None of the values below was calculated or measured; each is a machine-learned estimate of what the named method would yield. Some random noise has been added.

Question: For Cr (110) in contact with sinoite-type Si2N2O (010) across an interface containing 8.1e14 atoms/cm² of O (remark: not checked against measurements), what is the relaxed separation work in ML-r2SCAN? Answer: 1.62 J/m².
The binding energy (neutral defects, > 0 is attractive) that ML-HSE06 assigns to the complex formed by substitutional iron and substitutional copper (FeSi–CuSi) in diamond cubic elemental silicon is 0.5 eV.
The binding energy of the complex (neutral defects, positive = bound) obtained with ML-HSE06 for the Y<sub>Si</sub>–Pt<sub>i</sub> center in diamond cubic Si is about 2.7 eV.
This section concerns Pd (001) deposited over B at an areal density of 13.7 nm^-2 on orthorhombic perovskite-type NaTaO3 (120) (remark: not checked against measurements), whose relaxed work of separation (impurity left on the energetically preferred surface) in ML-r2SCAN is about 0.9 J/m².
If ML-HSE06 is used for the dopant-decorated vacancy Zn2In2V in diamond cubic elemental silicon, the resulting vacancy-dopant cluster binding energy (amount by which the neutral cluster lies below all its isolated neutral parts) is about 7.0 eV.
If you need the pairing energy for neutral defects (energy released on pairing) for the Bi_{Sb}–As_{Sb} complex in GaSb, ML-HSE06 gives 0.2 eV.
Modelling Ag on Si's site next to interstitial Pt in 4H-SiC (P63mc) with ML-HSE06, one finds that the binding energy (positive if they attract) (between neutral defects) is 4.2 eV.
What does ML-HSE06 give for the binding energy (neutral defects, positive = bound) of the (Zr_i–Sc_Ge) defect complex in zinc-blende SiGe (ordered alloy)? about 2.3 eV.
In this work, the relaxed separation work for a layer of Ir (001) on a substrate of TiO2 (100) (rutile type) with 1.1e15 Cl atoms per square centimetre sandwiched between them (remark: not checked against measurements) at the ML-r2SCAN level is 0.2 J/m².
The entry for Cr on the In site complexed with vanadium on the In site in IGZO (P2/m, modeled as an ordered alloy) records the ML-HSE06 association energy for neutral defects (energy released on pairing) as about 0.05 eV.
We consider Zn on the Si sublattice at the boundary between Si (100) and a film of amorphous Tb2O3 (remark: an idealized interface; a learned potential made the glass), for which the ML-r2SCAN segregation energy (best interface site versus semiconductor bulk, negative values favour pile-up) is about -1.21 eV.
Applied to the Cl-F pair (Cl_i–F_Se) in zinc-blende ZnSe, ML-HSE06 gives the binding energy for neutral pair from neutral constituents (positive if bound) as 4.4 eV.
Within ML-r2SCAN, the work of separation for Pt (111) deposited over 9.4e14 atoms/cm² of C on CuAl2-type Ni2B (101) (remark: not checked against measurements) comes to 2.4 J/m².
The ML-HSE06 number for the E_b (neutral pair from neutral constituents, positive means attraction) of the complex formed by interstitial Al and Ca at the Si position in 4H-silicon carbide (No. 186) is 4.5 eV.
Modelling Br on O's site next to interstitial Ta in HfO2 (Pca21) with ML-HSE06, one finds that the E<sub>bind</sub> (energy cost of separating the pair) for neutral defects is -0.06 eV.
In this work, the segregation energy (dopant energy at the best interface site minus that inside the semiconductor) for the Se_Ge substitutional defect at the buried interface of Sr (fcc)-covered Ge (111) (remark: an idealized interface) at the ML-r2SCAN level is -1.8 eV.
We report the ML-r2SCAN interfacial segregation energy (energy at the preferred interface site, taking the semiconductor interior as zero) for one Li atom in an interstitial position at the interface of Si (100) with an overlayer of amorphous TaYO4 (remark: an idealized interface; a learned potential made the glass) as -1.8 eV.
For Bi (0001) on A-type sesquioxide-type La2O3 (0001) with 8.3 Cl atoms per square nanometre where the two meet (remark: this method failed a lab check: a work of adhesion's change between two substrates), ML-r²SCAN+rVV10 gives the work of separation as 0.7 J/m².
